Estimated by a model fitted to DFT

| compound | functional | remark | work of separation [J/m2] |
|---|---|---|---|
| R-3m Bi(0001) on I4/mmm SnF4(001) | ML-r²SCAN+rVV10 | this method failed a lab check: work of separation | 0.4 |